# Predictions of a model fitted to DFT for real and hypothetical materials

## WFeGe₃ [P6₃/mmc, no. 194]
ML-r²SCAN results
slope of ln(magnetic moment) vs. ln(volume): 2.24

## W₃Nb [Immm, no. 71]
ML-r²SCAN results
RMS Fermi velocity: 8.8 ×10⁵ m/s